# Learned estimates of DFT results for materials that may not exist (not calculations)

A dilute Bi impurity in body-centered cubic W was studied in ML-DFT-r2SCAN, where its solution energy relative to the elemental solute equals 3.99 eV.